| compound | space group | case | functional | remark | result |
|---|---|---|---|---|---|
| Zn(0001) on top of SrO(001) | - | - | ML-r²SCAN+rVV10 with HSE06 band edges | - | n-type Schottky barrier 2.18 eV |
| K6BaI8 | Cm | - | ML-r²SCAN+rVV10 | - | shear modulus G 5.6 GPa |
| (001)-oriented ScTaNi2Pt4 surface | C2/m | - | ML-r2SCAN | - | WF 4.70 eV |
| Si0.78Zr0.22O1.263N0.491 glass | - | - | ML-r2SCAN | a learned potential made the glass | static relative permittivity 7.8 |
| amorphous Si34Zr34Hf18B14 oxynitride with 28% N | - | - | ML-r²SCAN with HSE06's shift | a learned potential made the glass; this method failed a lab check | predicted optical gap E_opt from Tauc extrapolation 3.96 eV |
| non-crystalline Co54W6B40 | - | - | ML-r2SCAN | a learned potential made the glass | density 8.87 g/cm^3 |
| (10-14)-oriented Na3Cr3TiS8 surface | R-3m | - | ML-r2SCAN | - | specific surface energy 0.49 J/m^2 |
| Ca(111) on KCl(110) (rock salt structure) | - | - | ML-r²SCAN+rVV10 with HSE06 band edges | - | n-type Schottky barrier 1.00 eV |
| Sc3C4 | P-6m2 | interchange of one C atom and one Sc atom, charge: 0 | ML-r2SCAN | - | energy cost of swapping two nearby atoms 7.27 eV |
| CsGaP | C2/m | Ge replacing P | ML-HSE06 | further charges may be stable | transition level ε(0/-) measured from the VBM 0.37 eV |
| MgCdSn2O6 | P63cm | - | ML-HSE06, on the structure from r²SCANh | - | high-frequency dielectric constant (HSE06) 3.69 |
| BaFe2Al9 | P6/mmm | - | ML-r2SCAN | - | ρ(300 K) 48 μΩ·cm |
| Ag2NiCrF7 | Imma | - | ML-r²SCAN+U and HSE06 | - | static k value 7.9 |
| Mg3NiTi2O9 | P3c1 | - | ML-r2SCAN | - | static k value 28.5 |
| lithium in copper at 700 K | - | - | ML-r2SCAN | - | intergranular segregation free energy -0.23 eV |
| (10-110)-oriented Pa3C2 surface | R-3c | - | ML-r2SCAN | - | WF 2.82 eV |
| ML GeS supported on Ag(111) | - | - | ML-r²SCAN+rVV10 | - | unrelaxed work of adhesion 0.81 J/m^2 |
| Y2P3Ge | Pmma | - | ML-optB86b-vdW | - | predicted bandgap 0.00 eV |
| NbS3 | C2/m | at 300 K | ML-r²SCAN+rVV10 | - | isotopically pure lattice thermal conductivity 8.8 W m-1 K-1 |
| In0.0625Al0.9375As0.25Sb0.75/Zn0.625Mg0.375Se0.1875Te0.8125 heterostructure on GaSb(001) | - | - | ML-HSE06 + SOC | this method failed a lab check | conduction band step from the first layer to the second layer 0.02 eV |
| Ga17Al15Se68 glass | - | - | ML-r²SCAN+rVV10 | a learned potential made the glass | elastic modulus 26.3 GPa |
| 59.2HfO2-22.5Al2O3-18.3Lu2O3 glass (mol%) | - | - | ML-r²SCAN+rVV10 | a learned potential made the glass | density 7.79 g/cm^3 |
| La(001) on Ti-ended Ti3SiC2(0001) (312 MAX structure) | - | - | ML-r²SCAN+rVV10 | this method failed a lab check | interface separation energy 2.69 J/m^2 |
| I-42m Cu2HgSiTe4(001) on Fm-3m Cu(100), fit 2 | - | - | ML-r²SCAN+rVV10 | this method failed a lab check | work of separation per unit area 1.50 J/m^2 |
| Ni5Ga | Cmmm | - | ML-r2SCAN | - | predicted bandgap 0.00 eV |
| FeSb electrode on a-Al2O3 | - | - | ML-r2SCAN | a learned potential made the glass; this method failed a lab check | effective gate work function φm,eff 4.70 eV |
| Ge8As27Sb18Te39S8 glass | - | - | ML-r²SCAN+D3 | a learned potential made the glass | predicted energy gap excluding band tails 1.11 eV |
| ordered Mg0.5Zn0.5O | Pnma | - | ML-r2SCAN | without LO-TO splitting | highest phonon wavenumber at q = 0 (without LO–TO splitting) 632 cm-1 |
| Cu4As3PSe8 | P-1 | - | ML-HSE06 | - | predicted bandgap 1.13 eV |
| Pb7Mn2Si6O21 | R-3 | - | ML-r2SCAN | - | shear modulus G 28.6 GPa |
| TlAgSO4 | P63 | at 300 K | ML-r2SCAN | - | isotopically pure lattice thermal conductivity 0.50 W m-1 K-1 |
| (131)-oriented Nb3TiSb surface | Cmcm | - | ML-r2SCAN | - | specific surface energy 1.85 J/m^2 |